Machine-learning estimates, not calculations

cubic NiMnSb(110) on a tetragonal Cu₂CdSiTe₄(110) substrate by ML-estimated r²SCAN+rVV10 (remark: this method failed a lab check: work of separation) → work per unit area to separate the interface into two free surfaces 1.33 J/m²